Approximate values from a learned model for known or invented materials (not first-principles results).

crystal; symmetry; functional; average electron effective mass [m_0]
triclinic Cl₃H₁₂NO₂Sb₁₂; P-1; ML-r2SCAN+rVV10; 0.8